# Machine-learning estimates (not calculations)

With ML-r²SCAN, we obtain for dysprosium borate [R-3c] a static εr of 12.2. With ML-r²SCAN, we obtain for BaTiCrO6 [P312] a hole mass of 2.02 m_e. Calculations on the PbTi0.5Sn0.5O3/strontium stannate interface (substrate: YAl0.5Lu0.5O3(001)) with an ML model of a dielectric-dependent hybrid + SOC (remark: this method failed a lab check) yield a VBO (PbSn0.5Ti0.5O3 − SrSnO3) of 1.57 eV. Calculations on Ba4ZnScOsMoO12 [P4/mmm] with ML-r2SCAN+U yield a K0 of 151 GPa. With ML-r2SCAN+rVV10, we obtain for potassium azide (112) grown on tin selenide (100) [Pnma] (remark: this method failed a lab check) an interfacial work of separation of 0.30 J m-2. With ML-HSE06 + SOC, we obtain for In0.125Ga0.875Sb/In0.3125Al0.3125Ga0.375Sb on InAs(001) (remark: this method failed a lab check) a VBO (In0.125Ga0.875Sb − In0.3125Al0.3125Ga0.375Sb) of 0.07 eV. Calculations on O6H4Bi2N2SeCl6 [C2/c] with ML-r²SCAN yield an optical dielectric constant calculated with r2SCAN of 3.55. With ML-r2SCAN+rVV10 with HSE06 band edges, we obtain for a film of lithium cobalt oxide (10-14) on MgSe2(110) a VBO (LiCoO2 − MgSe2) of -1.18 eV.